Surrogate-model predictions

1. c-BN, Ta on B's site next to a vacancy of N: estimated HSE06 (remark: shallow levels aren't counted) E(-1/-2) − E_VBM 5.52 eV
2. hexagonal La2O3, interstitial C next to a La_i interstitial: ML-HSE06 (remark: shallow levels aren't counted) thermodynamic +1/-1 level above the valence band 4.59 eV